Estimates, from a fitted model

# ML-estimated static dielectric constant; ML-estimated highest optical phonon frequency [meV]; ML-estimated volume per atom [Å³]; ML-estimated melting point [kelvin]
GeO6OsPb | 25.9, 98.1, 13.09, 1191
CeNbO6Ti | 38.4, 104, 12.79, 2017
orthorhombic O6PrSiV [Pnma, #62] | 13.8, 133, 12.55, 1613
Hf0.75Zr0.25O2 | 21.4, 96.9, 11.49, 2788
EuTi0.75Sn0.25NbO6 | 35.4, 106, 12.20, 1918
Ca2LaSbO6 | 18.4, 86.6, 13.79, 2283
Rb1.97Ba0.03O | 9.4, 26.1, 26.3, 871
GeHf3O8 | 18.9, 95.7, 10.75, 2149
Sr2NiSi2O7 | 8.4, 128, 13.62, 1960
Ta2Cd4S9 | 19.2, 50.3, 22.4, 1302
Ca2ZnSn2O7 | 15.9, 88.3, 12.44, 1891
Ba3O9PdTa2 | 28.4, 101, 14.09, 2160
AsCsO3 | 6.9, 115, 19.94, 887
cubic Mg0.8Be0.2O [Fm-3m, #225] | 9.8, 83.1, 8.88, 2527
BaZnSeO | 13.1, 71.1, 21.6, 1479
As2BaGa2O7 | 8.3, 113, 16.62, 1279
LaO3Sb | 18.5, 81.8, 16.17, 1525
Hg6Mn3N4O19 | 10.8, 178, 13.93, 706
F6HfMn | 5.7, 80.6, 16.82, 1366
trigonal Ga2O2Se [P-3m1, #164] | 10.8, 76.8, 15.40, 1424
Ba2CaO7Ti2 | 79, 95.2, 13.67, 1795
MgSi0.95Ge0.05N2 | 9.3, 120, 10.70, 2054
Nd2O7Sm2Sr | 23.5, 75.8, 15.46, 2333
Pb0.1Sn0.9Te | 237, 6.19, 31.8, 1031
ZnNiCl4 | 5.6, 46.4, 22.0, 795
NiO3Sb | 14.2, 83.7, 11.28, 1525
B2Ca2O6Zn | 10.1, 163, 11.07, 1464
Ag4Br2Cl4V | 8.2, 39.4, 23.6, 702
O7Rb3ScSi2 | 8.8, 122, 15.40, 1631
O7Sr2Ti2Zn | 43.7, 97.2, 12.30, 1805
CaEu2Ge2O8 | 11.8, 101, 13.89, 1784
H2Mn(NSi4)2 | 12.6, 157, 14.87, 1110